Approximate values from a learned model for known or invented materials (not simulated directly)

Crystal, Symmetry, Theory, Modulus of rigidity (G) [GPa]
trigonal MgTe5Zn4, P3m1, ML-r2SCAN+rVV10, 20.8